# Values estimated by a neural network for real and hypothetical materials (not simulated directly)

Cs$_3$K$_4$Rb$_2$As$_3$ (P2$_1$/m, monoclinic) by ML-r2SCAN+rVV10 shifted to the HSE06 gap -> predicted absorption onset energy minus bandgap 0.28 eV